Estimates, from a fitted model

For each compound: ML-estimated phononic thermal conductivity [W/(m K)]; ML-estimated isotropic shear modulus [GPa]; ML-estimated volume per atom [Å³]
NdPAu: 2.91, 46.5, 21
NiSi0.99Ge0.01: 8.4, 80, 12.1
Fe4P12S: 14.5, 127, 13.7
CoSi0.7Ge0.3: 6.4, 104, 11.5
Cs2NbTlSe4: 0.404, 7.2, 36
ordered In0.5Ga0.5Bi: 2.73, 16.8, 34
Ir0.7Rh0.3Bi2: 2.35, 44.3, 25
CsMn2S3: 1.73, 13.3, 26
LaCd2: 2.09, 21.6, 27
Zr2InNi2Pb: 4.68, 59, 19.0
In2SiTe4: 0.81, 12.6, 33